Calculated results with some random noise added

Calculations on B on Ga's site next to interstitial N in wurtzite GaN in P63mc with approximate HSE06 yield a (+/0) CTL above the VBM of 1.82 eV.

Calculations on the nitrogen–niobium complex (N_i–Nb_Hf) in monoclinic HfO2 with approximate HSE06 (remark: Nb_Hf–N_i(-3) can rearrange into a lower defect; Nb_Hf–N_i can rearrange into a lower defect) yield a (3-/4-) CTL above the VBM of 4.68 eV.

With approximate HSE06, we obtain for diffusion of interstitial silicon in cubic Y2O3 in Ia-3, no. 206 (bixbyite, net charge 0) a migration barrier for 3D diffusion of 1.75 eV.

With approximate HSE06, we obtain for Sc on Al's site next to interstitial H in wurtzite AlN in P63mc a binding energy ((Sc_Al–H_i)• formed from Sc_Al× + H_i•, positive if bound) of 0.51 eV.

Calculations on diffusion of interstitial lanthanum in tetragonal ordered In0.5Ga0.5As in P-4m2, no. 115 (ordered zinc-blende, triply positive) with approximate r2SCAN yield a (0 0 1) in-plane migration barrier of 0.5 eV.

Calculations on diffusion of interstitial aluminum in GaSb (singly positive) with approximate HSE06 yield a migration barrier for 3D diffusion of 1.53 eV.

Calculations on C on O's site next to La on Zr's site in HfZrO4 in Pc (an ordered alloy) with approximate HSE06 (remark: the host may rearrange around C_O–La_Zr(+3)) yield a (3+/+) CTL above the VBM of 2.82 eV.

With approximate r2SCAN, we obtain for Sc migration by the vacancy mechanism in SnO2 in P42/mnm (rutile, on Sn's site, paired with a vacancy of Sn, charge -5) (remark: r2SCAN's barrier changed by -0.33 eV from the smaller supercell to the larger, so it may not be converged in the cell's size; The guest and the vacancy have formal charges of one sign, so they may repel, and be kept together only by the definition) a migration barrier for 3D diffusion of 2.49 eV.

Calculations on the vacancy–vacancy complex (VS–VS) in 2H-WS2 with approximate HSE06 yield a binding energy (neutral pair from neutral constituents, positive if bound) of -0.1 eV.

Calculations on the vacancy–sodium complex (VF–NaCa) in cubic CaF2 in Fm-3m, no. 225 with approximate HSE06 yield a (+/0) CTL above the VBM of 0.95 eV.

Calculations on In on Ga's site next to Li on Ga's site in β-Ga2O3 in C2/m with approximate HSE06 yield a binding energy ((In_Ga–Li_Ga)′ formed from In_Ga× + Li_Ga′, positive if bound) of 0 eV.

Calculations on diffusion of scandium-site titanium via scandium vacancies in cubic Sc2O3 in Ia-3, no. 206 (bixbyite, doubly negative) with approximate HSE06 yield a migration barrier for 3D diffusion of 2.64 eV.